A fitted model's guesses for possibly hypothetical materials

Task: estimate the ML-r²SCAN with HSE06's shift result for amorphous Bi oxynitride with 38% N (remark: a learned potential made the glass; this method failed a lab check).
Answer: estimated Tauc gap 2.13 eV

Task: estimate the ML-r2SCAN meta-GGA result for Ca3O5C [I4/mcm].
Answer: me* 1.14 mₑ

Task: estimate the ML-r²SCAN+rVV10 result for a (101) slab of NiTa2 [I4/mcm].
Answer: electron work function 4.26 eV

Q: What does ML-r²SCANh give for CdHfN2 [I-42d]?
A: The low-frequency dielectric constant is 11.7.

Q: What does ML-r2SCAN meta-GGA give for RhCuAgF6 [P-31c] (remark: without LO-TO splitting)?
A: The highest Γ-point phonon frequency is 518 cm⁻¹.

Q: What does ML-r2SCAN meta-GGA give for Mg2CaTeO6 [R3] (remark: without LO-TO splitting)?
A: The highest Γ-point phonon frequency is 711 cm⁻¹.

Task: estimate the ML-r2SCAN meta-GGA result for CoNi2Sb6 [P-31m].
Answer: bulk resistivity at room temperature 21.3 uOhm cm

Q: What does ML-r2SCAN meta-GGA give for a-Al0.57Mg0.43O1.28 (remark: a learned potential made the glass)?
A: The dielectric constant κ (static) is 8.9.